Estimates, from a fitted model

ML-estimated rigidity modulus [GPa]
Ti3Ta2C3O2 | 142
Co0.94La0.06 | 67
Cr2NbAsO8 | 83
H8W4Bi2C2N8O7 | 17.9
Er2AgBr7 | 8.3
Mn3C9Ga | 43.0
Ce2S4O11 | 18.6
Sc2CoO4 [Fd-3m] | 74